At the ML model of the study of adsorption in HSE06+D4 (starting from r2SCAN's structures) level, a (010) slab of ScNi5Si3 (space group Pnma) shows an energy of adsorption of CH3 from the D4-corrected HSE06 hybrid functional of -0.13 eV.
At the ML model of the study of adsorption in HSE06+D4 (starting from r2SCAN+rVV10's structures) level, a (310) slab of Ta2TeSe8 (space group I422) shows a sulfur adsorption energy E_ads at the HSE06-D4 level of 0.28 eV.
According to ML-BEEF-vdW, on RPBE's structures, the (100) surface of Te3Sn (space group Pm-3n) has a H adsorption energy (BEEF-vdW) of 0.32 eV.
According to an ML model of the study of adsorption in HSE06 (starting from r2SCAN's structures), the (11-20) surface of BaCa2N2 (space group P-3m1) has a HSE06 adsorption energy of S of -2.17 eV.
At the ML-RPBE level, a (10-11) slab of Sn3S8 (space group R-3) shows an adsorption energy of OOH calculated with the RPBE functional of 4.14 eV.
At the ML-RPBE level, a (001) slab of Y2ZrAlN (space group P4/mmm) shows a H adsorption energy (RPBE) of -0.68 eV.
According to an ML model of the study of adsorption in HSE06+D4 (starting from r2SCAN's structures), a (001) slab of Ta2MoAu2 (space group I4/mmm) has a hydrogen adsorption energy E_ads at the HSE06-D4 level of -0.27 eV.
According to an ML model of the study of adsorption in HSE06 (starting from r2SCAN's structures), a (10-1) slab of Ba6Au3Sb (space group P21/m) has a HSE06 adsorption energy of O of -1.99 eV.
According to ML-r²SCAN, the (111) surface of Ni3RhGa4 (space group I4/mmm) has a DFT-r2SCAN adsorption energy of atomic fluorine of -0.62 eV.
At the ML-r²SCAN level, the (0001) surface of BiCo2InO6 (space group R3) shows a ΔE_ads(H2O) at the r²SCAN level of -0.91 eV.
According to ML-RPBE, a (112) slab of LaK2As2 (space group P4/nmm) has a H adsorption energy (RPBE) of -0.25 eV.
At the ML-r²SCAN level, the (110) surface of Pd2PtZnAl2 (space group Pmc21) shows a DFT-r2SCAN adsorption energy of atomic carbon of 3.56 eV.